## Ti2N on GaAs(110)
ML-r2SCAN results
areal energy density of the interface: 1.04 J/m2

## Ga2SiO5 (Fmm2)
ML-r2SCAN results
remark: without LO-TO splitting
highest phonon wavenumber at q = 0 (without LO–TO splitting): 1047 cm⁻¹

## Rh2Si–AlGaAs2(110) interface
ML-r²SCAN with HSE06 band edges results
remark: this method failed a lab check
n-type Schottky barrier: 0.84 eV

## glassy Mo32B27Ni24Co17
ML-r2SCAN results
remark: a learned potential made the glass
per-atom formation energy: -0.02 eV/atom

## BiPd2In (Fm-3m), paired In-on-Bi and Bi-on-In antisites, charge: 0
ML-r2SCAN results
energy cost of swapping two nearby atoms: 0.31 eV

## TaN(10-10) [P-62m] deposited on high-temperature BaSiO3(001)
ML-r²SCAN+rVV10 with HSE06 band edges results
remark: this method failed a lab check
n-type Schottky barrier: 1.21 eV

## Ca3Si2P4 (C2/c)
ML-r²SCAN and r²SCAN+rVV10 results
εs: 14.5

## ordered MoSe0.5S1.5 (Pm), paired S-on-Se and Se-on-S antisites, charge: 0
ML-r²SCAN+rVV10 results
energy cost of swapping two nearby atoms: -0.11 eV